These calculated values have been blurred a little, so none is exact

low quartz (SiO2), Al on Si's site next to Zr on Si's site | approximate HSE06 | Fermi-level-dependent binding energy at mid-gap: 0.03 eV
HfZrO4 [Pc], La on the Zr site beside La in place of one Zr atom, an ordered alloy | approximate HSE06 | binding energy for La_Zr(-1) + La_Zr(-1) → La_Zr–La_Zr(-2): -0.36 eV
rutile SnO2 [P42/mnm], O monovacancy and Al occupying one Sn site side by side | approximate HSE06 | binding energy associated with Al_Sn(-1) + v_O(+2) → Al_Sn–v_O(+1): 1.81 eV
monoclinic Ga2O3, extra O atom between lattice sites and one Zr atom in place of a host Ga atom side by side | approximate HSE06 | reaction energy gain for Zr_Ga(+1) + O_i(-2) → Zr_Ga–O_i(-1): 2.13 eV
hafnon, HfSiO4, complex of N substituting for O and F on the O sublattice at nearest-neighbour separation | approximate HSE06 | binding energy (positive if they attract) (F_O(+1) + N_O(-1) → F_O–N_O(0)): 0.76 eV
silicon, one In atom in place of a host Si atom immediately neighbouring a single Te atom replacing Si | approximate HSE06 | fixed-charge binding energy (q = +1): 1.38 eV
monoclinic HfO2, F_O-Si_Hf complex | approximate HSE06 | binding energy in the neutral charge state: 1.39 eV
2H-WSe2, Re substituting for W next to the Se vacancy | approximate HSE06 (remark: the donor level of Re_W is probably too deep) | binding energy (positive if they attract) (Re_W(+1) + v_Se(0) → Re_W–v_Se(+1)): -0.22 eV
corundum (Al2O3), Si in place of one Al atom paired with a Si atom occupying an Al site | approximate HSE06 | energy released by the reaction Si_Al(-1) + Si_Al(-1) → Si_Al–Si_Al(-2): 2.19 eV
hexagonal GaN, complex of substitutional Mn on the Ga sublattice and Sc on the Ga site | approximate HSE06 | charge-neutral pair binding energy: -0.01 eV
zinc-blende SiGe [F-43m], phosphorus atom occupying a germanium site next to a missing silicon atom, an ordered alloy | approximate HSE06 | energy lowering upon pairing, P_Ge(+1) + v_Si(-3) → P_Ge–v_Si(-2): 1.92 eV
baddeleyite (ZrO2), C_O-Mg_Zr pair | approximate HSE06 (remark: the host may rearrange around C_O(+4)) | pair binding energy at total charge +2: 2.78 eV
hexagonal La2O3, nearest-neighbor pair of an extra, interstitial O atom and substitutional Ge on the La sublattice | approximate HSE06 (remark: the host may rearrange around O_i(+2)) | fixed-charge binding energy (q = +3): -0.2 eV
ZB InP, P on In's site next to Zn on In's site | approximate HSE06 | equilibrium binding energy at mid-gap: 0.74 eV
wurtzite AlN, Hf_Al-V_N complex | approximate HSE06 | binding energy (positive if they attract) (between neutral defects): 2.7 eV
litharge-type SnO, one H atom in an interstitial position paired with a single N atom replacing O at nearest-neighbour distance | approximate HSE06 | binding energy when E_F lies at mid-gap: 0.87 eV